Rough figures, taken from calculations and perturbed at random

## diamond-cubic C, molybdenum hopping between interstitial positions, q = 0
approximate HSE results
remark: At the highest saddle the closed shell isn't the lowest electronic state
migration barrier for 3D diffusion: 4.83 eV

## hexagonal BN, sulfur hopping between interstitial positions, q = 0
approximate r²SCAN results
(0 0 1) in-plane migration barrier: 0.18 eV

## zincblende GaSb, boron hopping between interstitial positions, q = +1
approximate HSE results
migration barrier for 3D diffusion: 1.15 eV

## tetragonal TiSrO₃, helium hopping between interstitial positions, q = 0
approximate r²SCAN results
migration barrier for 3D diffusion: 0.68 eV

## Cu in Fm-3m, W migration by the vacancy mechanism, fcc, on Cu's site, paired with a vacancy of Cu
approximate r²SCAN results
migration barrier for 3D diffusion: 1.13 eV

## zircon-type HfSiO₄, gold hopping between interstitial positions, q = -1
approximate r²SCAN results
[0 0 1] migration barrier: 0.43 eV

## rhombohedral YOF, platinum hopping between interstitial positions, q = 0
approximate HSE results
(0 0 1) in-plane migration barrier: 2.19 eV

## hexagonal La₂O₃, vacancy-assisted diffusion of substitutional yttrium on lanthanum sites, q = -3
approximate r²SCAN results
(0 0 1) in-plane migration barrier: 1.71 eV

## fcc Ir, vacancy-assisted diffusion of substitutional aluminum on iridium sites
approximate r²SCAN results
migration barrier for 3D diffusion: 2.25 eV

## corundum Al₂O₃, bromine hopping between interstitial positions, q = -1
approximate HSE results
migration barrier for 3D diffusion: 1.82 eV

## α-quartz GeO₂, titanium hopping between interstitial positions, q = +2
approximate r²SCAN results
remark: At the highest saddle the closed shell isn't the lowest electronic state
migration barrier for 3D diffusion: 2.85 eV

## polar orthorhombic HfO₂, indium hopping between interstitial positions, q = +3
approximate r²SCAN results
remark: r2SCAN's barrier changed by +0.53 eV from the smaller supercell to the larger, so it may not be converged in the cell's size
[0 0 1] migration barrier: 1.97 eV

## orthorhombic YF₃, sulfur hopping between interstitial positions, q = -2
approximate HSE results
(1 0 0) in-plane migration barrier: 1.32 eV

## anatase TiO₂, indium hopping between interstitial positions, q = +3
approximate r²SCAN results
migration barrier for 3D diffusion: 0.87 eV

## ordered ferroelectric Hf₀.₅Zr₀.₅O₂, aluminum hopping between interstitial positions, q = +3
approximate r²SCAN results
[1 0 0] migration barrier: 2.13 eV

## zincblende ZnS, oxygen hopping between interstitial positions, q = -2
approximate HSE results
migration barrier for 3D diffusion: 1.91 eV

## zincblende ZnTe, ruthenium hopping between interstitial positions, q = 0, unpaired electrons: 2
approximate r²SCAN results
remark: The search reached its limit of time before it had tried every likely hop, so a lower path is likelier than usual
migration barrier for 3D diffusion: 0.48 eV

## wurtzite AlN, chlorine hopping between interstitial positions, q = +1
approximate r²SCAN results
migration barrier for 3D diffusion: 0.98 eV

## fcc Ni, vacancy-assisted diffusion of substitutional niobium on nickel sites
approximate r²SCAN results
migration barrier for 3D diffusion: 1.37 eV

## zincblende GaP, tantalum hopping between interstitial positions, q = +2, unpaired electrons: 3
approximate HSE results
remark: If the spin changes on the way, to 1 unpaired electrons, the barrier in r2SCAN could be as low as 1.89 eV; If the spin changes on the way, to 1 unpaired electrons, the barrier in HSE06 could be as low as 2.06 eV
migration barrier for 3D diffusion: 2.1 eV

## monoclinic ZrO₂, manganese hopping between interstitial positions, q = +2, unpaired electrons: 3
approximate HSE results
remark: If the spin changes on the way, to 5 unpaired electrons, the barrier in r2SCAN could be as low as 2.84 eV; If the spin changes on the way, to 5 unpaired electrons, the barrier in HSE06 could be as low as 2.46 eV
[1 0 1] migration barrier: 3.11 eV

## β-Ga₂O₃, gold hopping between interstitial positions, q = +1
approximate HSE results
[0 1 0] migration barrier: 0.65 eV

## zincblende InP, ruthenium hopping between interstitial positions, q = +1, unpaired electrons: 3
approximate r²SCAN results
remark: The search reached its limit of time before it had tried every likely hop, so a lower path is likelier than usual
migration barrier for 3D diffusion: 0.49 eV

## 4H-SiC, platinum hopping between interstitial positions, q = +2
approximate r²SCAN results
(0 0 1) in-plane migration barrier: 1.88 eV

## WSe2 in P63/mmc, Ta migration by the interstitial mechanism, bulk 2H, charge 0, unpaired electrons: 5
approximate r²SCAN results
remark: If the spin changes on the way, to 1 unpaired electrons, the barrier in r2SCAN could be as low as 1.43 eV; If the spin changes on the way, to 3 unpaired electrons, the barrier in r2SCAN in the smaller cell could be as low as 1.36 eV
(0 0 1) in-plane migration barrier: 1.67 eV

## orthorhombic Si₂N₂O, helium hopping between interstitial positions, q = 0
approximate HSE results
[0 0 1] migration barrier: 0.28 eV

## fluorite-type CoSi₂, vacancy-assisted diffusion of substitutional ruthenium on cobalt sites
approximate r²SCAN results
migration barrier for 3D diffusion: 1.86 eV

## zincblende GaAs, vacancy-assisted diffusion of substitutional selenium on arsenic sites, q = -2
approximate HSE results
migration barrier for 3D diffusion: 3.26 eV

## wurtzite BeO, vacancy-assisted diffusion of substitutional fluorine on oxygen sites, q = +1
approximate HSE results
remark: At the highest saddle the closed shell isn't the lowest electronic state
(0 0 1) in-plane migration barrier: 5.18 eV

## fluorite-type CaF₂, gallium hopping between interstitial positions, q = +3
approximate r²SCAN results
remark: r2SCAN's barrier changed by -0.60 eV from the smaller supercell to the larger, so it may not be converged in the cell's size
migration barrier for 3D diffusion: 1.48 eV